Provenance: each value below was estimated by a machine-learned model emulating the named method, and none was calculated or measured. Some random noise has been added.

Using estimated HSE06, we find that the pair binding strength (energy by which the neutral pair lies below its separate neutral constituents) for W on the Ge sublattice paired with the Na_Si substitutional defect at nearest-neighbour distance in SiGe (F-43m) is 1.70 eV.
According to estimated HSE06, the defect-defect binding energy for the nearest-neighbour configuration of Mo substituting for Ge and substitutional Cd in Ge (Fd-3m) (remark: all defects neutral) equals -0.2 eV.
Based on estimated HSE06, the incremental binding energy (separate cluster and interstitial minus the combined complex, all neutral) for the defect in silicon made by adding the Cr_i defect to the ZnV complex is estimated at 2.5 eV.
The incremental interstitial binding energy obtained with estimated HSE06 for a single Cr interstitial bound to a vacancy decorated with one B on adjacent substitutional sites in Ge (remark: all defects neutral) is 3.90 eV.
Entry for SiGe, ordered as zinc blende (the real alloy is random) with vanadium at a site normally held by Ge sitting right next to substitutional As on the Si site: estimated HSE06 neutral-pair binding energy (positive when the pair is more stable than its separate neutral parts) = about 1.4 eV.
Note on the nearest-neighbour configuration of the Ru interstitial and Li on the Si sublattice in SiGe (F-43m): binding energy (neutral pair relative to its separate neutral parts, positive if bound) with estimated HSE06 is 2.95 eV.
Estimated HSE06 | the nearest-neighbour configuration of an extra Hf atom between lattice sites and interstitial Hf in Si (Fd-3m) (remark: all defects neutral) | binding energy | about 1.54 eV
Based on estimated HSE06, the interstitial trapping energy (energy before capture minus energy after, neutral charge states throughout) for an interstitial W atom bound to the Ga4V cluster in silicon is estimated at 2.2 eV.
The estimated HSE06 data give the neutral complex binding energy for a vacant lattice site paired with Ni at a site normally held by Si at nearest-neighbour distance in silicon as 1.82 eV.
What does estimated HSE06 give for the pair binding energy (energy of the isolated neutral defects minus that of the neutral pair) of one Cd atom in place of a host Si atom directly beside Y at a site normally held by Si in silicon? about 1.5 eV.
Property: association energy (energy released on pairing, with all species neutral); system: the S interstitial in the first coordination shell of one Cd atom in place of a host Ge atom in SiGe (F-43m); estimated HSE06 value: 1.1 eV.
For a dopant-vacancy complex of composition BiNV in Ge (remark: all defects neutral), we find the estimated HSE06 cumulative binding energy to be 3.5 eV.
